Approximate values from a learned model for materials that may not exist (not simulated directly)

ML-DD-RSH-CAM gives Na on Ca's site in BaCaO2 (space group Pnma) (remark: further charges may be stable) a (0/1-) thermodynamic transition level above the valence band edge of 1.61 eV.
ML-r2SCAN+rVV10 with HSE06 band edges predicts that Mg on Ga's site in CdGaAsSe (space group R3m) (remark: further charges may be stable) has a (0/1-) thermodynamic transition level above the valence band edge of 0.02 eV.
ML-HSE06 gives a nitrogen-for-sulfur substitution in KCoS2 (space group P-1) (remark: further charges may be stable) a (0/1-) thermodynamic transition level above the valence band edge of 1.35 eV.
ML-HSE06 predicts that an iron-for-bismuth substitution in Bi2O3 (space group Pccn) (remark: further charges may be stable) has a (0/1-) thermodynamic transition level above the valence band edge of 2.02 eV.
ML-r2SCAN+rVV10 with HSE06 band edges predicts that a native phosphorus interstitial in KZnGa3P4 (space group R3m) (remark: further charges may be stable) has a (0/1-) thermodynamic transition level above the valence band edge of 0.79 eV.
ML-HSE06 predicts that Ge on P's site in Ba2Al5P5 (space group Pnma) (remark: further charges may be stable) has a (0/1-) thermodynamic transition level above the valence band edge of 0.14 eV.
ML-r2SCAN with HSE06 band edges gives a carbon-for-arsenic substitution in CuGa2AsS2 (space group I-4m2) (remark: further charges may be stable) a (0/1-) thermodynamic transition level above the valence band edge of 0.06 eV.
ML-HSE06 predicts that a cobalt-for-aluminum substitution in Al4C2SeTe (space group I-4) (remark: further charges may be stable) has a (0/1-) thermodynamic transition level above the valence band edge of 0.92 eV.
ML-r2SCAN+rVV10 with HSE06 band edges gives an oxygen-for-tellurium substitution in Ag2CdGeTeS3 (space group Cm) (remark: further charges may be stable) a (0/1-) thermodynamic transition level above the valence band edge of 1.23 eV.
ML-HSE06 predicts that a carbon-for-antimony substitution in BeGa4Sb4Se (space group R3m) (remark: further charges may be stable) has a (0/1-) thermodynamic transition level above the valence band edge of 0.03 eV.
ML-r2SCAN+rVV10 with HSE06 band edges gives a silicon-for-selenium substitution in As2Se3 (space group P2_1/c) (remark: further charges may be stable) a (0/1-) thermodynamic transition level above the valence band edge of 1.32 eV.
ML-r2SCAN with HSE06 band edges gives a nitrogen-for-selenium substitution in 4M-YSeF (remark: further charges may be stable) a (0/1-) thermodynamic transition level above the valence band edge of 0.70 eV.
ML-r2SCAN+rVV10 with HSE06 band edges gives Dy on Ac's site in BaNaAcZnSe4 (space group Cc) (remark: further charges may be stable; 4f levels left out) a (0/1-) thermodynamic transition level above the valence band edge of 2.81 eV.
ML-r2SCAN with HSE06 band edges predicts that a gallium-for-magnesium substitution in MgMnPt2O6 (space group Cmmm) (remark: further charges may be stable) has a (0/1-) thermodynamic transition level above the valence band edge of 1.93 eV.
ML-HSE06 gives a bismuth-for-sulfur substitution in CaMg5S6 (space group C2/m) (remark: further charges may be stable) a (0/1-) thermodynamic transition level above the valence band edge of 1.90 eV.
ML-HSE06 gives Ga vacancy in Cu2InGaSeS3 (space group P1) (remark: further charges may be stable) a (0/1-) thermodynamic transition level above the valence band edge of 0.28 eV.